Estimates for ideal, clean interfaces

estimated r2SCAN+rVV10 run on orthorhombic Rb₂P₃ (001) on top of tetragonal Sr₄P₂O (101) finished: work of interfacial separation = 0.52 J/m²
estimated r2SCAN+rVV10 run on tetragonal V₅Si₃ (101) on top of orthorhombic Cu₃Sn (100) finished: work of interfacial separation = 3.04 J/m²